Predictions of a model fitted to DFT (not calculations)

With ML-DFT (r2SCAN), we obtain for Al11B11N2O30 in P2 (remark: without LO-TO splitting) a highest-frequency Γ mode without LO–TO splitting of 1376 cm-1.
Calculations on Sr2TiGa2Pb3 in Cm with ML-DFT (r2SCAN) yield an enthalpy of formation of -0.39 eV per atom.
With ML-r²SCAN+U, with HSE06's ε∞, we obtain for trigonal Mn$_2$O$_5$Y$_2$ in #164 a static k value of 20.0.
With ML-DFT (r2SCAN), we obtain for tetragonal Al$_3$CuPd$_2$ in #123 a compression modulus of 160 GPa.
Calculations on the (10-1) surface of MoGeP in C2/m with ML-DFT (r2SCAN) yield a vacuum work function of 4.85 eV.
Calculations on NbPtGa in Pnma with ML-DFT (r2SCAN) yield an enthalpy of formation of -0.66 eV per atom.
Calculations on monoclinic C$_4$H$_8$LuN$_2$O$_6$ in #14 with ML-r²SCAN+U+rVV10 (remark: without LO-TO splitting) yield a highest-frequency Γ mode without LO–TO splitting of 3576 cm-1.
With ML-DFT (r2SCAN), we obtain for Ba2CaUO6 in P21/c a lattice contribution to the thermal conductivity at 300 K (directional average, single isotope per element, r2SCAN + BTE) of 1.79 W/(m K).
With an ML model of a learned potential, we obtain for amorphous Sb$_6$Te$_{63}$Se$_{31}$ a density ρ of 5.46 g/cm³.
Calculations on monoclinic O$_5$SrTi$_2$ in #5 with ML-DFT (r2SCAN) yield a static k value of 43.5.
With ML-DFT (r2SCAN), we obtain for tetraberyllium boride in contact with zinc oxide (10-10) a specific interface energy γ$_i$ of -2.05 J/m^2.
Calculations on orthorhombic Br$_3$NaSr in #63 with ML-r²SCAN+rVV10 yield an enthalpy of formation of -2.17 eV per atom.
With an ML model of a dielectric-dependent hybrid+SOC, we obtain for a lanthanum gallate/Sr$_{0.5}$Pb$_{0.5}$TiO$_3$ heterostructure on a (001) Ca$_{0.5}$Pb$_{0.5}$SnO$_3$ substrate (remark: this method failed a lab check) a band offset CBM(Sr$_{0.5}$Pb$_{0.5}$TiO$_3$) − CBM(LaGaO$_3$) of -1.91 eV.
Calculations on triclinic Br$_2$CuO$_6$ in #2 with ML-r²SCAN+rVV10 (remark: without LO-TO splitting) yield a highest-frequency Γ mode without LO–TO splitting of 899 cm-1.
Calculations on a β-In$_{0.25}$Ga$_{1.75}$O$_3$/β-AlIn$_{0.5}$Ga$_{0.5}$O$_3$ heterostructure on a (010) β-Al$_{0.5}$In$_{0.25}$Ga$_{1.25}$O$_3$ substrate with an ML model of a dielectric-dependent hybrid+SOC (remark: this method failed a lab check) yield a band offset VBM(β-In$_{0.25}$Ga$_{1.75}$O$_3$) − VBM(β-AlIn$_{0.5}$Ga$_{0.5}$O$_3$) of 0.02 eV.
Calculations on monoclinic CdCN$_3$H$_6$Cl$_3$ in #9 with ML-r²SCAN and r²SCAN+rVV10 yield a static k value of 5.48.
With ML-DFT (r2SCAN), we obtain for Mg2ZrZn5 in I4/mmm a ħω_p of 4.90 eV.
With ML-r²SCAN+rVV10, we obtain for amorphous Ge$_{38}$S$_{31}$Te$_{24}$Se$_7$ (remark: a learned potential made the glass) a density ρ of 4.20 g/cm³.
Calculations on monoclinic ordered GeS$_{0.5}$Se$_{0.5}$ in #6 (evaluated at temperature T = 300 K) with ML-r²SCAN+rVV10 yield an isotopically pure lattice thermal conductivity of 4.6 W/(m K).
Calculations on a (100)-oriented surface of monoclinic CuLi$_2$Mn$_2$O$_7$Tc in #9 with ML-r²SCAN+U yield an E$_{surf}$ of 0.81 J/m^2.
With ML-hybrid DFT (HSE06), we obtain for ZnHgS2 in C2/m a predicted bandgap of 2.26 eV.
Calculations on HfCu4Mg3 in P-4m2 with ML-DFT (r2SCAN) yield a ħω_p of 4.97 eV.
Calculations on Si on B's site in BN in P63/mmc (in the growth that favours it most) with ML-r²SCAN+rVV10 with HSE06 band edges (remark: further charges may be stable) yield a formation energy with the Fermi level at midgap of 2.95 eV.
With ML-r²SCAN+rVV10, we obtain for hexagonal C$_{16}$H$_8$O$_8$Th in #189 a predicted bandgap of 2.95 eV.
With ML-r²SCAN+rVV10, we obtain for amorphous 71SiO$_2$-12.4Na$_2$O-5.9Al$_2$O$_3$-10.7TiO$_2$ (mol%) (remark: a learned potential made the glass) a formation energy of -2.94 eV per atom.
With ML-DFT (r2SCAN), we obtain for triclinic CaCdCs$_3$F$_{11}$Mg$_2$ in #1 a predicted bandgap of 6.19 eV.
With ML-r²SCAN+rVV10, we obtain for NaLiTi2Ag2Te6 in P-31m a modulus of elasticity in shear of 19.2 GPa.
Calculations on tetragonal Al$_2$MgN$_4$Si in #121 with ML-GW (G0W0 from r²SCAN) yield a predicted bandgap of 5.30 eV.
Calculations on monoclinic As$_7$Bi$_2$O$_{40}$P$_7$Te in #13 with ML-DD-RSH-CAM with spin-orbit coupling yield a predicted bandgap of 5.57 eV.
With ML-hybrid DFT (HSE06), we obtain for monoclinic Ga$_3$HfO$_{14}$Si$_2$Sr$_2$Y in #5 (remark: without LO-TO splitting) a highest-frequency Γ mode without LO–TO splitting of 1001 cm-1.
Calculations on tetragonal Cu$_4$Rh$_2$Sr in #139 with ML-DFT (r2SCAN) yield a ħω_p of 3.91 eV.
With ML-HSE06+SOC, we obtain for a zinc selenide/Zn$_{0.3125}$Cd$_{0.625}$Mg$_{0.0625}$S$_{0.6875}$Se$_{0.3125}$ heterostructure on a (110) GaAs substrate (remark: this method failed a lab check) a band offset VBM(ZnSe) − VBM(Zn$_{0.3125}$Cd$_{0.625}$Mg$_{0.0625}$S$_{0.6875}$Se$_{0.3125}$) of 0.30 eV.